# A fitted model's guesses (not first-principles results)

According to ML-r2SCAN+rVV10, InGdN$_2$ (No. 166) (temperature: 300) has a direction-averaged phonon thermal conductivity of the isotopically pure crystal at 300 K from the Boltzmann transport equation with r2SCAN of 10.0 W/m·K.